Machine-learning estimates, not calculations

A complex of Cu in place of one Hf atom and S in place of one O atom in monoclinic HfO2 [P21/c] was studied in ML-estimated HSE06 (remark: shallow levels aren't counted), where its -1/-2 level relative to the VBM equals 3.04 eV. One Cd atom in place of a host In atom with the As-on-In substitution as its nearest neighbour in zinc-blende InP was studied in ML-HSE06 (remark: shallow levels aren't counted), where its 0/-1 level relative to the VBM equals 1.18 eV. Within ML-HSE06, Mo on Ga's site next to Zr on Ga's site in β-Ga2O3 (remark: shallow levels aren't counted) is found to have a thermodynamic charge transition level (+3/+2) from the valence band of 1.7 eV. The first-neighbour pair formed by a single F interstitial and a single Zn atom replacing C in 4H-SiC was studied in ML-estimated HSE06 (remark: shallow levels aren't counted), where its ε(+2/+1) above the valence band maximum equals 0.17 eV. C on O's site next to N on O's site in cubic Y2O3 was studied in estimated HSE06 (remark: shallow levels aren't counted), where its +1/0 charge-state transition energy above the VBM equals 3.79 eV. Hafnium in place of one aluminum atom paired with a manganese atom occupying an aluminum site in theta-Al2O3 was studied in ML-HSE06 (remark: shallow levels aren't counted), where its transition level above valence band (0/-1) equals 5.91 eV. Within ML-predicted HSE06, a complex of Re replacing a Ga atom and a H interstitial in wurtzite GaN (remark: shallow levels aren't counted) is found to have a transition level above valence band (0/-1) of 3.18 eV. The C_F-Ga_Ca pair in fluorite CaF2 was studied in ML-HSE06 (remark: shallow levels aren't counted), where its 0/-1 level, VBM-referenced equals 5.79 eV. Mn on Al's site next to Sc on Al's site in wurtzite AlN was studied in ML-predicted HSE06 (remark: shallow levels aren't counted), where its transition level for +1/0 relative to the VBM equals 1.3 eV. An extra O atom between lattice sites in the first coordination shell of B occupying one W site in 2H-WSe2 [P63/mmc] was studied in ML-estimated HSE06 (remark: shallow levels aren't counted), where its energy of the -1/-2 transition above the valence band top equals 0.85 eV. Within ML-estimated HSE06, Mn on the Hf site paired with interstitial K in HfZrO4 [Pc] (an ordered alloy) (remark: shallow levels aren't counted) is found to have a transition level above valence band (-2/-3) of 5.47 eV. The Ni_C-Cl_i pair in diamond was studied in ML-estimated HSE06 (remark: shallow levels aren't counted), where its thermodynamic +1/0 level above the valence band equals 1.47 eV. Ti substituting for Zr as a nearest neighbour of Nb substituting for Zr in monoclinic ZrO2 was studied in ML-predicted HSE06 (remark: shallow levels aren't counted), where its location of ε(+2/+1) above the valence band edge equals 0.23 eV. The 1NN complex of In substituting for Ti with Sr on the Ti sublattice in anatase TiO2 was studied in estimated HSE06 (remark: shallow levels aren't counted), where its position of the +1/0 level above the VBM equals 0.84 eV. A complex of Ca on the B sublattice and Zr occupying one B site at nearest-neighbour separation in bulk hexagonal BN was studied in ML-HSE06 (remark: shallow levels aren't counted), where its transition level above valence band (+2/+1) equals 0.7 eV. Within ML-HSE06, a nearest-neighbor pair of Ti in place of one Ga atom and B substituting for Ga in zinc-blende GaP (remark: shallow levels aren't counted) is found to have a +1/0 thermodynamic level (from VBM) of 0.94 eV.